K4Al4Po6TeS (space group P1, triclinic) by ML-HSE06 → estimated E_gap 2.3 eV